Properties predicted by machine learning for possibly hypothetical materials:

We ran ML-r²SCAN on ordered Sr$_{1.5}$Ca$_{1.5}$YPt$_4$ [#164] and found that its shear modulus is 30.9 GPa.
When NdPt₂Si₄ [R3̄m] is calculated with ML-r²SCAN, the shear modulus is 55 GPa.
When In$_8$Fe$_4$Sc [#139] is calculated with ML-r²SCAN, the shear modulus is 39.5 GPa.
We ran ML-r²SCAN on AuY [P213] and found that its shear modulus is 22.5 GPa.
We ran ML-r2SCAN+U on MoMgPb$_2$O$_6$ [#225] and found that its shear modulus is 71 GPa.
We ran ML-r²SCAN on AlMoYC [#62] and found that its shear modulus is 78 GPa.
When HfTaPS [P1] is calculated with ML-r2SCAN+D4, the shear modulus is 108 GPa.
We ran ML-r²SCAN on NiCd$_{12}$Mg$_7$Se$_{20}$ [#7] and found that its shear modulus is 15.2 GPa.
When SnC$_3$ [#216] is calculated with ML-r²SCAN, the shear modulus is 25.9 GPa.
When ordered LiSrSb$_{0.75}$As$_{0.25}$ [#6] is calculated with ML-r²SCAN, the shear modulus is 27.4 GPa.
When Ir$_2$Ga [#63] is calculated with ML-r²SCAN, the shear modulus is 115 GPa.
We ran ML-r2SCAN+U+rVV10 on Ni$_3$Se$_4$O$_{15}$ [#63] and found that its shear modulus is 39.9 GPa.
When Cs4Ho3LuS2O6 [P-6m2] is calculated with ML-r²SCAN, the shear modulus is 38.6 GPa.
When Be$_2$TiNi [#225] is calculated with ML-r²SCAN, the shear modulus is 79 GPa.
We ran ML-PBEsol on Ru$_6$Al$_6$Ca$_5$Ba$_2$ [#191] and found that its shear modulus is 24.6 GPa.
When C$_8$H$_{11}$N$_4$CsO$_8$ [#2] is calculated with ML-r2SCAN+rVV10, the shear modulus is 8.1 GPa.
We ran ML-r2SCAN+rVV10 on La$_9$In$_6$Te$_6$Ru$_4$Au$_3$ [#166] and found that its shear modulus is 31.7 GPa.
We ran ML-r²SCAN on Rh$_6$LaGe$_3$As [#187] and found that its shear modulus is 78 GPa.
When Y$_8$Ge$_3$OTe$_4$ [#166] is calculated with ML-r2SCAN+rVV10, the shear modulus is 46.8 GPa.
When RaLa3Co18P11 [P-6] is calculated with ML-r²SCAN, the shear modulus is 87 GPa.
When Pd$_8$Si [#194] is calculated with ML-r²SCAN, the shear modulus is 38.4 GPa.
We ran ML-PBEsol on Ni$_9$HfGe$_2$ [#123] and found that its shear modulus is 95 GPa.
When Rb4LiCeCuCl10 [Pc] is calculated with ML-r2SCAN+rVV10, the shear modulus is 9.5 GPa.
When Ga$_3$Sc$_2$Sb [#166] is calculated with ML-r²SCAN, the shear modulus is 39.7 GPa.
When ordered Hf$_{0.5}$Ti$_{0.5}$Au$_2$ [#65] is calculated with ML-r²SCAN, the shear modulus is 52 GPa.
We ran ML-r²SCAN on SrCuSO6 [P312] and found that its shear modulus is 43.8 GPa.
We ran ML-r²SCAN on Pd$_4$O$_5$ [#141] and found that its shear modulus is 36.2 GPa.
When Nd5ZrAl3 [P63/mcm] is calculated with ML-r²SCAN, the shear modulus is 29.7 GPa.
We ran ML-r²SCAN on PtCoAgO$_4$ [#1] and found that its shear modulus is 39.1 GPa.
We ran ML-r2SCAN+U on KU(BO3)2 [R-3] and found that its shear modulus is 29.4 GPa.
We ran ML-r²SCAN on Nd3NiAl3TiO12 [Ia-3] and found that its shear modulus is 112 GPa.
When Tl$_2$EuCa$_2$Ba$_2$Se$_2$ [#5] is calculated with ML-r²SCAN, the shear modulus is 16.5 GPa.